Estimates, from a fitted model

Columns: ML-estimated band gap [electron volts]; ML-estimated heat of formation [eV/atom]; ML-estimated heat conductivity [W/m·K]; ML-estimated bulk modulus K [GPa]
GaSb<sub>0.5</sub>P<sub>0.5</sub> 1.5, -0.35, 11.1, 73
Rb<sub>0.5</sub>K<sub>0.5</sub>PF<sub>6</sub> (space group #205) 10.1, -2.99, 1.21, 13.5
AgInSnS<sub>4</sub> 1.6, -0.56, 1.11, 62
In0.9Ga0.1As 0.48, -0.30, 8.8, 60
Mn<sub>2</sub>Os<sub>2</sub>O<sub>7</sub> (space group #227) 0.60, -1.50, 5.4, 176
HgICl 3.1, -0.53, 0.433, 13.3
Cs<sub>2</sub>Sn<sub>0.89</sub>In<sub>0.03</sub>I<sub>5.97</sub> 1.2, -1.07, 0.405, 10.4
K<sub>2</sub>BaGeS<sub>4</sub> 3.8, -1.49, 1.24, 26.5
InSI 2.6, -0.67, 1.25, 18.8
SnHfSe3 1.0, -1.05, 1.25, 30.7
KB3As2Se10 2.1, -0.34, 1.17, 17.2
PSI<sub>0.4</sub>Cl<sub>0.6</sub> 2.5, -0.36, 1.64, 12.8
RbLiZrAs<sub>3</sub> 0.8, -0.80, 1.32, 35.3
Eu0.71Ba0.29O 1.3, -3.11, 1.83, 95
NaGd<sub>4</sub>InS<sub>8</sub> (space group #216) 2.6, -1.97, 1.24, 69
K<sub>2</sub>YAgCl<sub>6</sub> 4.8, -2.13, 0.62, 23.0
MoBi2Cl2O11 3.4, -0.74, 1.05, 37.8
CdSbS<sub>3</sub> (space group #19) 2.0, -0.43, 0.85, 32.2
Ta<sub>0.5</sub>Nb<sub>0.5</sub>As<sub>3</sub>O<sub>7</sub> 3.0, -1.82, 1.64, 28.4
Fe(SbCO)<sub>2</sub> 1.7, -0.43, 4.33, 27.0
Ag3SCl 1.2, -0.29, 0.360, 47.8
Mg<sub>2</sub>P<sub>0.7</sub>As<sub>0.3</sub>N<sub>3</sub> 4.6, -1.06, 7.7, 150
Sn<sub>0.55</sub>TePb<sub>0.45</sub> 0.07, -0.33, 1.88, 40.5
Li<sub>2</sub>C<sub>0.2</sub>Si<sub>0.8</sub>WO<sub>6</sub> 4.4, -2.50, 2.40, 78